According to ML-RPBE, a (010)-oriented surface of Li<sub>2</sub>SiTeSe<sub>2</sub> (space group Imm2) has a RPBE-calculated oxygen adsorption energy ΔE_O* of 0.98 eV. At the ML-HSE06, on the structure from r2SCAN level, Y<sub>2</sub>C<sub>3</sub>O<sub>3</sub>N<sub>4</sub> (space group P-42<sub>1</sub>m) shows an ion-clamped dielectric constant from the HSE06 hybrid functional of 3.41. At the ML-r²SCAN level, neutral V<sub>Li</sub> in Li<sub>8</sub>W<sub>4</sub>O<sub>11</sub> (space group P1) (Li-rich chemical potentials) shows a defect formation enthalpy ΔH<sub>f</sub> of 1.64 eV. At the ML-HSE06 + SOC level, the InAlP (In content 6.25%)/GaAsP (P content 62.5%) heterojunction on a (001) GaAs substrate (remark: this method failed a lab check) shows an E<sub>c</sub>(GaAs<sub>0.375</sub>P<sub>0.625</sub>) - E<sub>c</sub>(In<sub>0.0625</sub>Al<sub>0.9375</sub>P) of 0.47 eV. At the ML-r2SCAN with HSE06's shift level, Sn<sub>23</sub>Ge<sub>20</sub>Te<sub>57</sub> glass (at.%) (remark: a learned potential made the glass; this method failed a lab check) shows a predicted E<sub>g</sub> (Tauc) of 0.37 eV. According to ML-r²SCAN, Al as a dilute alloying solute in Ca (space group P6<sub>3</sub>/mmc) has an E<sub>sol</sub> relative to the pure solute element of -0.17 eV. According to ML-r2SCAN with HSE06 band edges, ScPd on 6H-SiC(0001) (remark: this method failed a lab check) has an n-type Schottky barrier of 1.12 eV. According to ML-r²SCAN, crystalline HfVN2 on amorphous ZrO2 (remark: a learned potential made the glass; this method failed a lab check) has an effective work function (EWF) of 3.51 eV.